# Estimates from a network trained on simulations for possibly hypothetical materials (not calculations)

According to ML-HSE06, O-site N (N_O) in AgBaP₃O₉ (P2₁2₁2₁) (remark: further charges may be stable) has an acceptor ionization energy (0/-) of 1.45 eV.

At the ML-HSE06 level, Hg-site Cu (Cu_Hg) in Hg₂AgSbS₄ (Pmn2₁) (remark: further charges may be stable) shows an acceptor ionization energy (0/-) of 0.35 eV.